formula & symmetry & theory & absorption of a small sphere in water (400 to 700 nm) [μm²/μm³] \\
\hline
cubic TiMnCo4 & F-43m & ML-r²SCAN & 12.4 \\